All values below are estimates from a machine-learned model of what the named method would give, not calculations or measurements. Some random noise has been added.

Modelling a defect pair in CdTe with an extra Mo atom between lattice sites next to the Cl_i defect with estimated HSE06, one finds that the neutral-pair binding energy (positive when the pair is more stable than its separate neutral parts) is 1.7 eV.
For a substitutional Ga atom at the Er (hcp)/Si(111) interface (remark: an idealized interface), the interfacial segregation energy expected from estimated r2SCAN is -0.85 eV.
For zinc-blende AlAs with Cr at an interstitial site sitting right next to substitutional In on the Al site, the binding energy (drop in energy from two distant neutral defects to one neutral pair) at the estimated HSE06 level of theory is 0.3 eV.
The predicted segregation energy (final minus initial energy as the dopant leaves the semiconductor interior for the best interface site) for the Zr interstitial at an interface site in the Cu (fcc)/Ge(110) stack (remark: an idealized interface), using estimated r2SCAN, is about -2.2 eV.
